Surrogate-model predictions

Calculations on Mn on Ga's site next to N on Ga's site in wurtzite GaN in P63mc with ML-hybrid DFT (HSE06) (remark: shallow levels aren't counted) yield a transition level above valence band (-1/-2) of 3.03 eV.
With ML-estimated hybrid DFT (HSE06), we obtain for a nearest-neighbor Pd(Si)–Pt(Si) pair in diamond cubic Si (remark: shallow levels aren't counted) a transition level above valence band (+2/+1) of 0.06 eV.